Estimates, from a fitted model

For each compound: ML-estimated band gap [eV]; ML-estimated atomic volume [Å³/atom]; ML-estimated thermal conductivity [W/(m K)]; ML-estimated Debye characteristic temperature [K]
YSbO3, 3.42 16.4 3.1 311
Zn0.94Mg0.06WN2, 1.49 10.2 15 476
Mg5Au3O9F, 2.49 11.6 3.8 393
MgAlRh0.8Cr0.2O4, 2.74 10.2 6.2 616
Cs2Ho2Ti3O10, 3.49 14.2 1.3 390
NiInO3, 0.77 10.4 6.8 451
EuLa(SbO4)2, 3.47 13.6 4.2 389
KLi1.4Na0.6As, 1.36 24 1.7 299
BiGeSe3, 0.66 27 0.9 185
CsHo2Li3Te5, 1.61 31 0.8 181
Cu3Sn2Mo0.97W0.03O10, 2.38 12.4 2.6 391
Ge0.83Ba0.17Sb4Te7 (P-3m1), 0.39 32 0.74 172
Cu2MgSi2O7, 3.17 11.0 4.3 546
Zn0.95Cd0.05O, 3.07 12.2 17 413
Al0.2Ga0.8H9C3AsI3, 3.07 17.5 1.5 154
SrAg2SnS4, 1.59 24 0.63 196
In5Sb4P, 0.24 32 4.2 214
Ba3Tb2Sb4Se16, 1.27 29 0.52 182
KCaSiO3F, 7.08 14.7 2.1 484
As4Os2O9, 1.18 14.6 4.2 254
Na2In2SiSe6, 2.64 28 0.9 176
Rb2CuBiBr5.75I0.25 (Fm-3m), 1.94 34 0.31 140
Sr0.8Ba1.2PbO4, 1.77 16.8 1.5 311
K0.95Rb0.05Cl, 8.32 32 4.1 224